Estimated by a model fitted to DFT

We ran ML-HSE06 on C occupying one O site as a nearest neighbour of Mo at a site normally held by Hf in monoclinic HfO2 (remark: shallow levels aren't counted) and found that its transition level above valence band (+3/0) is 2.34 eV.